Machine-learning estimates, not calculations

Within surrogate r2SCAN+rVV10, A15 Nb3Au(110) on a rhombohedral Ca2PI(10-14) substrate (remark: this method failed a lab check: work of separation) is found to have an ideal work of separation of 1.49 J/m². Within surrogate r2SCAN+rVV10, cubic TmAu(110) on an orthorhombic ZnGeN2(010) substrate (remark: this method failed a lab check: work of separation) is found to have an ideal work of separation of 2.47 J/m². Within surrogate r2SCAN+rVV10, a Ca(111)/rock salt-structured TiC(110) stack (remark: this method has passed no lab check, and failed one on pairs that react) is found to have an ideal work of separation of 2.96 J/m². Within surrogate r2SCAN+rVV10, cubic TmMg(110) on a tetragonal Hf2Si(101) substrate is found to have an ideal work of separation of 2.66 J/m². Within surrogate r2SCAN+rVV10, hexagonal NbSe2(0001) on an orthorhombic Co2Si(100) substrate is found to have an ideal work of separation of 2.12 J/m². Within surrogate r2SCAN+rVV10, cubic Fe4N(110) on a rhombohedral LaCuO3(01-12) substrate is found to have an ideal work of separation of 5.17 J/m². Within surrogate r2SCAN+rVV10, P213 RhSi(111) on P-3m1 MgI2(0001) (remark: this method failed a lab check: work of separation) is found to have an ideal work of separation of 0.52 J/m². body-centered tetragonal In(101) on a cubic Ca(111) substrate was studied in surrogate r2SCAN+rVV10, where its ideal work of separation equals 1.61 J/m². a Sr(111)/fluorite-structured ThO2(110) stack was studied in surrogate r2SCAN+rVV10 (remark: this method failed a lab check: a work of adhesion's change between two substrates), where its ideal work of separation equals 0.9 J/m². Within surrogate r2SCAN+rVV10, hexagonal MoN(10-10) on an orthorhombic Pb2OClF(010) substrate (remark: this method failed a lab check: work of separation) is found to have an ideal work of separation of 1.07 J/m². Within surrogate r2SCAN+rVV10, L12 ThRh3(100) on a cubic Pd3Sn(100) substrate is found to have an ideal work of separation of 4.45 J/m². Within surrogate r2SCAN+rVV10, α-Ga(100) on an orthorhombic ScGe2(010) substrate is found to have an ideal work of separation of 1.92 J/m². orthorhombic Ir2Si(100) on a tetragonal K2MgH4(001) substrate was studied in surrogate r2SCAN+rVV10 (remark: this method failed a lab check: work of separation), where its ideal work of separation equals 1.7 J/m². a Pt(111)/Zr-terminated 211 MAX-structured Zr2SnC(0001) stack was studied in surrogate r2SCAN+rVV10 (remark: this method has passed no lab check, and failed one on pairs that react), where its ideal work of separation equals 5.93 J/m². Within surrogate r2SCAN+rVV10, cubic NiAl(110) on an AlB2-type ThNi2(10-11) substrate is found to have an ideal work of separation of 2.89 J/m². Within surrogate r2SCAN+rVV10, orthorhombic P2O5(100) on a rhombohedral SrZrN2(10-14) substrate is found to have an ideal work of separation of 0.63 J/m². Within surrogate r2SCAN+rVV10, Pm-3m YAg(100) on P-1 CaGe2O5(10-1) (remark: this method failed a lab check: work of separation) is found to have an ideal work of separation of 4.05 J/m². rhombohedral InSe(0001) on an orthorhombic BaZnOS(110) substrate was studied in surrogate r2SCAN+rVV10, where its ideal work of separation equals 0.43 J/m². R-3m SrSn2As2(0001) on C2/c LuNbO4(22-1) was studied in surrogate r2SCAN+rVV10 (remark: this method failed a lab check: work of separation), where its ideal work of separation equals 0.46 J/m². Within surrogate r2SCAN+rVV10, tetragonal VNi3(001) on a kesterite Cu2ZnSnS4(001) substrate (remark: this method failed a lab check: work of separation) is found to have an ideal work of separation of 2.86 J/m². Within surrogate r2SCAN+rVV10, cubic TiW(100) [bcc (100)] on a rhombohedral Y2C(10-14) substrate is found to have an ideal work of separation of 2.47 J/m². Within surrogate r2SCAN+rVV10, cubic CaF2(111) on a monoclinic GdNbO4(110) substrate is found to have an ideal work of separation of 0.85 J/m². Within surrogate r2SCAN+rVV10, fluorite-type PrH2(110) on a cubic ZrN(100) substrate is found to have an ideal work of separation of 1.38 J/m². Within surrogate r2SCAN+rVV10, P6/mmm LaZn5(0001) on F-43m AlP(110) (remark: this method failed a lab check: work of separation) is found to have an ideal work of separation of 1.48 J/m².